Properties predicted by machine learning (not calculations)

With ML-r2SCAN meta-GGA, we obtain for the (11-1) surface of Rb4Al5Tl6F25 (C2/m) an ionization energy of 6.54 eV.
With ML-r2SCAN meta-GGA, we obtain for the (30-1) surface of Cd2Si2AsP3 (C2) an ionization energy of 5.56 eV.
With ML-r2SCAN meta-GGA, we obtain for PtGe2O6(100) surface (P42/mnm) an ionization energy of 7.69 eV.
Calculations on TaTiAlO6(001) surface (I-4) with ML-r2SCAN meta-GGA yield an ionization energy of 7.58 eV.